ML-r2SCAN+rVV10 gives Ga7AlLi8Te16 (P2) a K_0 of 31.1 GPa.
ML-r²SCAN gives Ag3V3HfSr3O14 (C2) (T/K = 300) a lattice thermal conductivity κ_pure of isotopically pure material of 0.83 W m-1 K-1.
ML-HSE06 predicts that the FePSe (100) surface (P2_1/c) (from the bulk band edges) has an ionisation energy of 5.72 eV.
ML-r2SCAN+U gives W3Ta3Mg2Ca4O18 (P2_1/c) a shear modulus G of 83 GPa.